Surrogate-model predictions

SiC, C-site Co with an adjacent C vacancy carrying total charge 0, 3C
functional: ML-r2SCAN
migration energy: 4.55 eV